| Formula | Symmetry | Case | Method | Result |
|---|---|---|---|---|
| Ag8YAl7O16 | P-3m1 | - | ML-hybrid DFT (HSE06) | estimated electronic band gap Eg with SOC included 2.71 eV |
| SrCu3F10 | I222 | - | ML-r2SCAN+U | spin polarization of the current 92 % |
| Mn2Zn6As2O13 | P-1 | - | ML-hybrid DFT (HSE06) | estimated lowest direct bandgap 2.42 eV |
| CeBiNS2 | P4/nmm | - | ML-r2SCAN shifted to the HSE06 gap with spin–orbit coupling | refractive index at 589 nm (E ⊥ c) 3.75 |
| Ni4GeP | Pnma | - | ML-DFT (r2SCAN) | abs. cross section per particle volume (small sphere in water, 400–700 nm) 17.0 μm²/μm³ |
| YTaO4 | I41/a | - | ML-hybrid DFT (HSE06) | high-frequency polarizability α∞ 8.9 Å³ per formula unit |
| Bi4AgSe7 | Cm | (010) surface | ML-r2SCAN+rVV10 | mean of the two principal surface stresses (tension positive) 0.18 N/m |
| Cr5Au4Pt | I4/mmm | - | ML-DFT (r2SCAN) | abs. cross section per particle volume (small sphere in water, 400–700 nm) 15.0 μm²/μm³ |
| K2LiAsO4 | Cmc21 | - | ML-DFT (r2SCAN) | high-frequency polarizability α∞ 9.5 Å³ per formula unit |
| Cs3Ta3O6(BO3)2 | P31m | - | ML-DFT (r2SCAN) | high-frequency edge of the phonon DOS 1457 cm-1 |
| BaFe2GaAl | I-4m2 | - | ML-DFT (r2SCAN) | energy of cohesion 3.56 eV/atom |
| Ni3PAs | P21/m | - | ML-DFT (r2SCAN) | interband part of Im ε(ω) at a photon energy of 5 eV 8.8 |